These calculated values have been blurred a little, so none is exact.

The approximate r²SCAN+rVV10 with HSE06 band edges number for the hole barrier of the TaN(10-10) (P-6m2)/As2Se3(010) (P21/c) interface (remark: this method failed a lab check: a barrier's change between two metals on one substrate) is about 0.71 eV.
The approximate r²SCAN+rVV10 with HSE06 band edges result for the hole barrier of the V3B2(100) (P4/mbm)/InGaSb2(100) (P-4m2) [zincblende (110)] interface (remark: this method failed a lab check: a barrier's change between two metals on one substrate) is 0.22 eV.
For a system consisting of the ZnO(0001)/TiAl3 interface (remark: this method failed its lab check), the approximate r²SCAN with HSE06 band edges hole barrier is 3.67 eV.
The hole barrier obtained with approximate r²SCAN with HSE06 band edges for ScSe on Si(110) (remark: this method failed its lab check) is about 0.12 eV.
What does approximate r²SCAN+rVV10 with HSE06 band edges give for the hole barrier of the HfB12(111) (Fm-3m)/K3Bi(0001) (P63/mmc) interface (remark: this method failed a lab check: a barrier's change between two metals on one substrate)? about 0.03 eV.
The approximate r²SCAN with HSE06 band edges functional places the hole barrier for the CdZnTe2(001)/CaSi interface (remark: this method failed a lab check: a barrier's change between two contacts on one III–V crystal; this method failed a lab check: a barrier's change between two nitrides or other such compounds on Si or Ge) at about 1.2 eV.
In approximate r²SCAN with HSE06 band edges, the hole barrier associated with the O-terminated diamond(100)/Ni2B interface (remark: this method failed its lab check) is about 2.6 eV.
Evaluating the hole barrier for Sr3Be on amorphous SiO2 (remark: a learned potential made the glass; doubtful) with approximate r²SCAN with HSE06 band edges gives about 6.13 eV.
